Machine-learning estimates, not calculations

[ML-predicted HSE06] zinc-blende GaAs [F-43m], As self-interstitial complexed with the Na interstitial (remark: shallow levels aren't counted): E(2+/+) - E_VBM = 0.41 eV